## BiGaO3 (space group Pna21), at 300 K
ML-DFT-r2SCAN results
frequency below which heat is carried (50%): 39 cm-1

## Ta2Co2GaBi (space group I-42d), at a temperature of 300 K
ML-DFT-r2SCAN results
frequency below which heat is carried (50%): 60 cm-1

## La2Hf2O5S2 (space group I4/mmm), at a temperature of 300 K
ML-DFT-r2SCAN results
frequency below which heat is carried (50%): 57 cm-1

## In4Ga6Te6S9 (space group P1), at 300 K
ML-r2SCAN+rVV10 results
frequency below which heat is carried (50%): 27 cm-1

## Zn2Sb2O7 (space group Imma), at a temperature of 300 K
ML-DFT-r2SCAN results
frequency below which heat is carried (50%): 59 cm-1

## Zn2GaBAs2S2 (space group P-1), at a temperature of 300 K
ML-DFT-r2SCAN results
frequency below which heat is carried (50%): 48 cm-1

## Cs3B6H12S4Cl (space group P63mc), at a temperature of 300 K
ML-DFT-r2SCAN results
frequency below which heat is carried (50%): 26 cm-1

## Li2Sc3HO6 (space group C2), at a temperature of 300 K
ML-DFT-r2SCAN results
frequency below which heat is carried (50%): 90 cm-1

## ScRuO4Cl (space group C2/m), at a temperature of 300 K
ML-DFT-r2SCAN results
frequency below which heat is carried (50%): 54 cm-1

## TlLuS2 (space group R-3m), at a temperature of 300 K
ML-r2SCAN+rVV10 results
frequency below which heat is carried (50%): 58 cm-1

## AgScW2O8 (space group P2/c), at a temperature of 300 K
ML-DFT-r2SCAN results
frequency below which heat is carried (50%): 57 cm-1

## Rb3AsSe4 (space group Pnma), at a temperature of 300 K
ML-r2SCAN+rVV10 results
frequency below which heat is carried (50%): 21 cm-1

## Nd3Si2O8Br (space group C2/c), at 300 K
ML-DFT-r2SCAN results
frequency below which heat is carried (50%): 53 cm-1

## Nb2NiRuSn2 (space group I-42d), at 300 K
ML-DFT-r2SCAN results
frequency below which heat is carried (50%): 68 cm-1

## β-barium aluminum pentafluoride, at a temperature of 300 K
ML-r2SCAN+rVV10 results
frequency below which heat is carried (50%): 51 cm-1

## CsRbTlBr3 (space group P21/m), at a temperature of 300 K
ML-r2SCAN+rVV10 results
frequency below which heat is carried (50%): 19 cm-1

## Tl2GeTeW4O16 (space group P31c), at 300 K
ML-DFT-r2SCAN results
frequency below which heat is carried (50%): 65 cm-1

## TlNa5Be8O11 (space group P-1), at a temperature of 300 K
ML-DFT-r2SCAN results
frequency below which heat is carried (50%): 145 cm-1

## InSi3C3N (space group Pm), at 300 K
ML-DFT-r2SCAN results
frequency below which heat is carried (50%): 99 cm-1

## K2Ge2TaNbO10 (space group P-1), at 300 K
ML-DFT-r2SCAN results
frequency below which heat is carried (50%): 61 cm-1

## Mg2Sn2Sb3As (space group C2), at a temperature of 300 K
ML-r2SCAN+rVV10 results
frequency below which heat is carried (50%): 30 cm-1

## SrAl2P2 (space group P63/mmc), at a temperature of 300 K
ML-DFT-r2SCAN results
frequency below which heat is carried (50%): 81 cm-1

## PdP2O6 (space group Pmna), at 300 K
ML-DFT-r2SCAN results
frequency below which heat is carried (50%): 62 cm-1

## BaSr9Cl7F13 (space group I4/mcm), at a temperature of 300 K
ML-r2SCAN+rVV10 results
frequency below which heat is carried (50%): 46 cm-1

## Cs2SrFeI5F (space group Cm), at 300 K
ML-r2SCAN+U results
frequency below which heat is carried (50%): 23 cm-1

## K2MoO2(P2O7) (space group C2/c), at a temperature of 300 K
ML-DFT-r2SCAN results
frequency below which heat is carried (50%): 48 cm-1

## SrScGa (space group P4/nmm), at 300 K
ML-DFT-r2SCAN results
frequency below which heat is carried (50%): 59 cm-1

## BaP2 (space group C2/m), at a temperature of 300 K
ML-DFT-r2SCAN results
frequency below which heat is carried (50%): 39 cm-1

## sodium fluorotitanate (Na2TiF6) (space group P42/mnm), at a temperature of 300 K
ML-DFT-r2SCAN results
frequency below which heat is carried (50%): 55 cm-1

## Ra2NpAmO6 (space group Fm-3m), at a temperature of 300 K
ML-DFT-r2SCAN results
frequency below which heat is carried (50%): 63 cm-1

## Zn4Te3S (space group R3m), at 300 K
ML-r2SCAN+rVV10 results
frequency below which heat is carried (50%): 36 cm-1

## Rb2LiAlAs2 (space group Ibam), at 300 K
ML-r2SCAN+rVV10 results
frequency below which heat is carried (50%): 44 cm-1